Estimates from a network trained on simulations for materials that may not exist.

| crystal | symmetry | method | C44 [GPa] |
|---|---|---|---|
| Tl2AgF3 | R-3 | ML-r2SCAN+rVV10 | 11 |
| orthorhombic FeMo₂La₄ | Cmcm, No. 63 | ML-r2SCAN+U | 17 |
| monoclinic RhFeF₄ | C2/c, No. 15 | ML-r2SCAN+U | 29 |
| HfZnSbAl | Pmmm | ML-r²SCAN | 46 |
| C26H22N4O10V2 | P-1 | ML-r2SCAN+rVV10 | 9 |
| orthorhombic Mg₄Al₇SnAu₅ | Amm2, No. 38 | ML-r²SCAN | 33 |
| monoclinic AsBi | C2/m, No. 12 | ML-r2SCAN+rVV10 | 18 |
| monoclinic LiSr₂GaS₄ | P2₁/m, No. 11 | ML-r2SCAN+rVV10 | 27 |
| orthorhombic Ca₂FeIn₈ | Imm2, No. 44 | ML-r²SCAN | 22 |
| monoclinic Rb₂Sm₂Tl₃Au₃Se₁₀ | P2/c, No. 13 | ML-r²SCAN | 14 |
| monoclinic Zr₂MoPt | P2/m, No. 10 | ML-r²SCAN | 62 |
| Ce3Au3Bi4 | I-43d | ML-r2SCAN+rVV10 | 40 |